Properties predicted by machine learning for real and hypothetical materials (not simulated directly):

[ML-HSE06 with spin–orbit coupling] junction between ZnS0.1875Se0.8125 and Zn0.375Cd0.625S on a (110) Si substrate (remark: this method failed a lab check): valence band offset ΔE_v (positive if lower in Zn0.375Cd0.625S) = 0.51 eV
[ML-HSE06 with spin–orbit coupling] junction between MgS0.875Se0.125 and Ge on a (001) In0.75Al0.25As0.1875P0.8125 substrate (remark: this method failed a lab check): valence band offset ΔE_v (positive if lower in Ge) = -2.40 eV
[ML-HSE06 with spin–orbit coupling] In0.5Al0.4375Ga0.0625As0.875Sb0.125/AlAs0.0625Sb0.9375 on Al0.3125Ga0.6875Sb(001) (remark: this method failed a lab check): valence band offset ΔE_v (positive if lower in AlAs0.0625Sb0.9375) = -0.11 eV
[ML-HSE06 with spin–orbit coupling] junction between ZnS0.6875Te0.3125 and Al0.125Ga0.875P on a (110) Ge substrate (remark: this method failed a lab check): valence band offset ΔE_v (positive if lower in Al0.125Ga0.875P) = -0.20 eV
[ML-HSE06 with spin–orbit coupling] junction between AlP0.25Sb0.75 and In0.6875Al0.3125As on a (001) InAs substrate (remark: this method failed a lab check): valence band offset ΔE_v (positive if lower in In0.6875Al0.3125As) = 0.18 eV
[ML-HSE06 with spin–orbit coupling] junction between MgS0.3125Se0.6875 and Zn0.625Cd0.375Se on a (001) InP substrate (remark: this method failed a lab check): valence band offset ΔE_v (positive if lower in Zn0.625Cd0.375Se) = -0.98 eV
[ML-HSE06 with spin–orbit coupling] Al0.125Ga0.875As/In0.5Al0.5As on Ge(110) (remark: this method failed a lab check): valence band offset ΔE_v (positive if lower in In0.5Al0.5As) = -0.01 eV
[ML-HSE06 with spin–orbit coupling] junction between In0.0625Al0.9375As and In0.8125Ga0.1875As0.5P0.5 on a (110) GaAs substrate (remark: this method failed a lab check): valence band offset ΔE_v (positive if lower in In0.8125Ga0.1875As0.5P0.5) = -0.51 eV
[ML-HSE06 with spin–orbit coupling] junction between In0.4375Ga0.5625As and Al0.125Ga0.875As0.25P0.75 on a (001) GaAs substrate (remark: this method failed a lab check): valence band offset ΔE_v (positive if lower in Al0.125Ga0.875As0.25P0.75) = 0.44 eV
[ML-HSE06 with spin–orbit coupling] junction between In0.3125Al0.625Ga0.0625As and Al0.75Ga0.25As0.0625Sb0.9375 on a (001) InAs substrate (remark: this method failed a lab check): valence band offset ΔE_v (positive if lower in Al0.75Ga0.25As0.0625Sb0.9375) = -0.39 eV
[ML-HSE06 with spin–orbit coupling] junction between Hg0.375Cd0.125Mg0.5Te and Hg0.375Zn0.125Cd0.5Te on a (001) MgTe substrate (remark: this method failed a lab check): valence band offset ΔE_v (positive if lower in Hg0.375Zn0.125Cd0.5Te) = -0.33 eV
[ML-HSE06 with spin–orbit coupling] junction between In0.625Al0.375As0.9375P0.0625 and In0.5625Ga0.4375As on a (110) InP substrate (remark: this method failed a lab check): valence band offset ΔE_v (positive if lower in In0.5625Ga0.4375As) = -0.19 eV